Surrogate-model predictions

1. wurtzite AlN (P63mc), Fe_Al-Hf_Al complex: ML-HSE06 equilibrium binding energy at the conduction band's bottom 0.57 eV
2. C, Te_C + V_C complex with charge -2, diamond-cubic: estimated HSE06 energy barrier for diffusion (excluding formation) 9.98 eV
3. cubic BN, substitutional Al on the B sublattice next to Li in place of one B atom: estimated HSE06 (remark: shallow levels aren't counted) +1/0 level, VBM-referenced 0.23 eV
4. zinc-blende GaAs, Hf_int with charge +3: ML-predicted HSE06 long-range migration barrier 2.1 eV
5. wurtzite GaN, hafnium substituting for gallium beside cadmium on the gallium site: estimated HSE06 (remark: shallow levels aren't counted) ε(+1/0) above the valence band maximum 0.07 eV
6. β-Si3N4 (P63/m), nearest-neighbour pair of the V_Si defect and a vacancy on the N sublattice: ML-estimated HSE06 (remark: shallow levels aren't counted) (-1/-2) level measured from the valence band maximum 2.52 eV
7. tetragonal SrTiO3, complex of Ti in place of one O atom and Zr in place of one Ti atom: ML-estimated HSE06 (remark: shallow levels aren't counted) transition level above valence band (+1/0) 2.93 eV
8. zircon (ZrSiO4), nearest-neighbour pair of one Zn atom in place of a host Zr atom and a vacant O site: ML-HSE06 (remark: shallow levels aren't counted) ε(0/-2) measured down from the conduction band edge 2.29 eV